Estimated by a model fitted to DFT

hafnium oxide in Pca21, pair made of a Na interstitial defect and a Ti substitutional on Hf (Na_i–Ti_Hf) / surrogate HSE06 (remark: shallow levels aren't counted) / (-1/0) acceptor level above the valence band 4.94 eV